Surrogate-model predictions

According to estimated HSE06, the Ti-Br pair (TiSc–BrO) in cubic scandium(III) oxide has an Eb (energy released on pairing) for Br_O³⁺ + Ti_Sc⁺ → (Br_O–Ti_Sc)⁴⁺ of -0.41 eV. According to ML-HSE06, the Mn-Zn pair (Mnᵢ–Zn_Ti) in tetragonal strontium titanium oxide has an Eb (energy released on pairing) for Zn_Ti²⁻ + Mnᵢ⁺ → (Zn_Ti–Mnᵢ)⁻ of 0.44 eV. At the ML-predicted HSE06 level, the Mo-Al pair (MoHf–AlHf) in m-hafnium dioxide shows an Eb (energy released on pairing) for Al_Hf⁻ + Mo_Hf⁰ → (Al_Hf–Mo_Hf)⁻ of 0.08 eV. According to ML-HSE06, Sn on La's site next to interstitial H in rhombohedral LaAlO3 [R-3c] has an Eb (energy released on pairing) for Sn_La⁻ + Hᵢ⁻ → (Sn_La–Hᵢ)²⁻ of 0.61 eV. According to ML-HSE06, the Na-C pair (Naᵢ–C_Ga) in wurtzite gallium(III) nitride [P6₃mc] has an Eb (energy released on pairing) for C_Ga⁺ + Naᵢ⁺ + 2 e⁻ → (C_Ga–Naᵢ)⁰ of 0.99 eV. At the ML-predicted HSE06 level, Cl on N's site next to La on Al's site in wurtzite AlN [P63mc] shows an Eb (energy released on pairing) for neutral defects of 0.6 eV. At the ML-HSE06 level, the Si-Ag pair (SiGa–AgGa) in beta-gallia shows an Eb (energy released on pairing) for Ag_Ga⁻ + Si_Ga⁺ → (Ag_Ga–Si_Ga)⁰ of 0.69 eV. At the ML-predicted HSE06 level, interstitial Na next to interstitial vanadium (V, which isn't a vacancy) in diamond cubic Si [Fd-3m] shows an Eb (energy released on pairing) for Naᵢ⁺ + vanadiumᵢ⁺ → (Naᵢ–vanadiumᵢ)²⁺ of -0.06 eV. According to ML-HSE06, the Si-Si pair (SiO–SiAl) in α-aluminium oxide has an Eb (energy released on pairing) for EF = Ev + Eg/2 of 1.39 eV. At the ML-predicted HSE06 level, the Sb-Ca pair (SbZr–CaZr) in baddeleyite (zirconium oxide) shows an Eb (energy released on pairing) for Ca_Zr²⁻ + Sb_Zr⁻ → (Ca_Zr–Sb_Zr)³⁻ of -0.17 eV. At the ML-HSE06 level, the O-Bi pair (OC–BiSi) in 4H-silicon carbide shows an Eb (energy released on pairing) for n-type limit, EF = Ec of 1.96 eV. At the ML-HSE06 level, the Si-Re pair (SiO–ReZr) in monoclinic HfZrO₄ (HZO) [Pc] (alloy with ordered site occupancy) shows an Eb (energy released on pairing) for Re_Zr⁺ + Si_O⁴⁺ → (Re_Zr–Si_O)⁵⁺ of 0.55 eV.